Task: estimate the ML-r2SCAN+rVV10 result for Ca3Ra2O4Br2 in I4/mmm (for T = 300 K).
Answer: four-phonon percentage of the total scattering rate of heat-carrying phonons 13.9

Q: What does ML-r2SCAN+rVV10 give for Fe2CS2 in R-3m?
A: The cell volume per atom is 14.0 Å3/atom.

Task: estimate the ML-r2SCAN+rVV10 result for In2PbI4Br2 in C2/m.
Answer: cell volume per atom 39.7 Å3/atom

Task: estimate the ML-r²SCAN result for Sr12ScCa45 in R3m.
Answer: cell volume per atom 44.2 Å3/atom